Rough figures, taken from calculations and perturbed at random

ZnO (zinc(II) oxide), vacancy–lithium defect pair (V_{Zn}–Li_{Zn})
functional: approximate HSE06
remark: a level of Li_Zn(0) may be missing; Li_Zn probably holds its hole too weakly here
pair binding energy (positive = bound) for neutral pair from neutral constituents: 0.85 eV

β-silicon nitride, silicon–oxygen defect pair (Si_{N}–O_{N})
functional: approximate HSE06
remark: some electrons of O_N–Si_N(-4) may be the host's own; O_N–Si_N(-4) may not be converged
(2−/4−) thermodynamic transition level below the conduction band edge: 0.11 eV

Si (silicon), oxygen–sulfur defect pair (O_{i}–S_{Si})
functional: approximate HSE06
pair binding energy (positive = bound) for S_{Si}^•• + O_{i}^× -> (S_{Si}–O_{i})^••: 0.61 eV

monoclinic hafnia, fluorine–zirconium defect pair (F_{i}–Zr_{Hf})
functional: approximate HSE06
remark: the host may rearrange around Zr_Hf–F_i(0); Zr_Hf–F_i can rearrange into a lower defect
(0/−) thermodynamic transition level above the valence band edge: 1.74 eV

low quartz (silicon dioxide), lithium–carbon defect pair (Li_{i}–C_{O})
functional: approximate HSE06
(0/−) thermodynamic transition level above the valence band edge: 4.57 eV

monoclinic gallium(III) oxide, silicon–fluorine defect pair (Si_{Ga}–F_{O})
functional: approximate HSE06
pair binding energy (positive = bound) for Fermi level at the host's own trapped hole's level: -0.66 eV

GaN (gallium(III) nitride), iron–arsenic defect pair (Fe_{Ga}–As_{N})
functional: approximate HSE06
(2+/+) thermodynamic transition level above the valence band edge: -0.1 eV

4H-silicon carbide, vacancy–magnesium defect pair (V_{C}–Mg_{Si})
functional: approximate HSE06
(0/−) thermodynamic transition level above the valence band edge: 2.1 eV